All values below are estimates from a machine-learned model of what the named method would give, not calculations or measurements. Some random noise has been added.

System: the Ru_i defect at the boundary between Si(001) and a film of Cr (bcc) (remark: an idealized interface); functional: ML-r2SCAN; interfacial segregation energy: about -2.1 eV.
With exchange and correlation described by ML-HSE06, the pair binding energy (neutral charge states, negative if unbound) for substitutional B on the Si site paired with substitutional Ni on the Si site at nearest-neighbour distance in SiGe is -0.08 eV.
ML-HSE06 predicts the binding energy (neutral pair relative to its separate neutral parts, positive if bound) for the nearest-neighbour pair of interstitial C and a single Mg atom replacing Ge in SiGe, ordered as zinc blende (the real alloy is random) to be 2.6 eV.
In the ML-HSE06 description of the complex formed when an interstitial Pd atom joins the dopant-decorated vacancy Te2V in Si (remark: all defects neutral), the interstitial-to-cluster binding energy is 2.7 eV.
For the interstitial-to-cluster binding energy of the Ag_i defect trapped by the vacancy-dopant cluster S3V in Si (remark: all defects neutral), ML-HSE06 yields about 3.0 eV.
The interface segregation energy obtained with ML-r2SCAN for an interface between Sn (white tin) and Si(001) containing an extra O atom between lattice sites (remark: an idealized interface) is 0.0 eV.
The ML-r2SCAN+rVV10 functional places the relaxed work of separation (impurity left on the energetically preferred surface) for the Cr(110)/CaF2(111) (fluorite structure) boundary decorated with 5.9e14 atoms/cm² of Si (remark: this method failed a lab check: a work of adhesion's change between two substrates) at about 0.5 J/m2.
ML-HSE06 | a monovacancy with two C substituted in its first shell in Si (Fd-3m) after capturing Pt at an interstitial site (remark: all defects neutral) | interstitial trapping energy | 4.1 eV
For the nearest-neighbour configuration of substitutional In on the Ge site and an interstitial Cu atom in Ge, ML-HSE06 gives the pair binding strength (energy by which the neutral pair lies below its separate neutral constituents) as about 1.2 eV.
Note that the ML-r2SCAN best-site segregation energy for a substitutional Se atom in the interfacial region of HfMo2/Si(110) (remark: an idealized interface) is -2.8 eV.
The ML-HSE06 data give the trapping energy (energy released when the neutral cluster binds one more neutral interstitial) for Si (Fd-3m) containing an interstitial N atom attached to a vacancy whose nearest neighbours include four Zn as 2.0 eV.
System: a monovacancy with two Ga substituted in its first shell in silicon with an interstitial Ni atom attached; functional: ML-HSE06; interstitial detachment energy (cost of moving the added interstitial far from the cluster, all species neutral): 2.4 eV.
Evaluating the pair binding energy (energy of the isolated neutral defects minus that of the neutral pair) for the Te-on-O substitution and a single Bi atom replacing O side by side in wurtzite BeO with ML-HSE06 gives 0.72 eV.
Here the binding energy for TiO2 (P42/mnm) with one Zr atom in place of a host Ti atom sitting right next to Ba occupying one Ti site (remark: all defects neutral) is given by ML-HSE06 as 0.1 eV.
[ML-r2SCAN] The relaxed interfacial work of separation for the interface between Ta(110) and Al-ended Ti2AlN(0001) (211 MAX structure) containing 2.6e14 atoms/cm² of B (remark: not checked against measurements) is 3.70 J/m².
In the case of NiAl(110) on olivine-type BeAl2O4(100) with Cr at a dose of 3.1e14 cm^-2 trapped beneath the film (remark: not checked against measurements), the relaxed work of adhesion from ML-r2SCAN is 1.95 J/m2.
Result for a complex of a substitutional Li atom and a single Ni atom replacing Ge at nearest-neighbour separation in Ge (Fd-3m), ML-HSE06 level, binding energy (cost of moving the two defects far apart, all species neutral): 0.9 eV.
Property: segregation energy per dopant atom; system: the Yb3Ge5/Si(111) interface with substitutional P (remark: an idealized interface); ML-r2SCAN value: about -0.6 eV.
